Estimated by a model fitted to DFT

ML-predicted r2SCAN+rVV10 run on YSi2(11-20) (P6/mmm)/Pb3O4(110) (Pbam) interface (remark: this method failed a lab check: work of separation) finished: work of separation per unit area = 1.04 J/m2
ML-predicted r2SCAN+rVV10 run on Fe(110)–rhombohedral perovskite-type LaAlO3(11−20) interface (remark: this method failed a lab check: a work of adhesion's change between two substrates) finished: interface separation energy = 1.51 J/m2
ML-predicted r2SCAN+rVV10 run on Re(10-11) (P6_3/mmc)/Ti3Al(0001) (P6_3/mmc) interface finished: work of separation per unit area = 5.76 J/m2
ML-predicted r2SCAN+rVV10 run on CaAg(010) (Cmcm)/Ba4Ta2O9(0001) (P6_3/m) interface (remark: this method failed a lab check: work of separation) finished: work of separation per unit area = 0.82 J/m2
ML-predicted r2SCAN+rVV10 run on Co(111) (Fm-3m)/MgBr2(0001) (P-3m1) interface (remark: this method failed a lab check: work of separation) finished: work of separation per unit area = 0.29 J/m2
ML-predicted r2SCAN+rVV10 run on Pt3Sn(111) on Al-ended V2AlC(0001) (211 MAX structure) (remark: this method has passed no lab check, and failed one on pairs that react) finished: interface separation energy = 4.08 J/m2
ML-predicted r2SCAN+rVV10 run on Fm-3m Co2MnGa(110) on Fm-3m LaH2(111) finished: work of separation per unit area = 2.19 J/m2
ML-predicted r2SCAN+rVV10 run on PdCoO2(01-12) (R-3m)/HfSi(001) (Pnma) interface finished: work of separation per unit area = 2.5 J/m2
ML-predicted r2SCAN+rVV10 run on Yb(111) (Fm-3m)/TaP(103) (I4_1md) interface finished: work of separation per unit area = 2.35 J/m2
ML-predicted r2SCAN+rVV10 run on NbN(100) (Fm-3m)/Ta2Ni(101) (I4/mcm) interface finished: work of separation per unit area = 3.86 J/m2
ML-predicted r2SCAN+rVV10 run on Hf2Si(101) (I4/mcm)/Cu2HgSiSe4(010) (Pmn2_1) interface (remark: this method failed a lab check: work of separation) finished: work of separation per unit area = 2.41 J/m2
ML-predicted r2SCAN+rVV10 run on Fe(100) (Im-3m)/NdPt2(100) (Fd-3m) interface finished: work of separation per unit area = 3.52 J/m2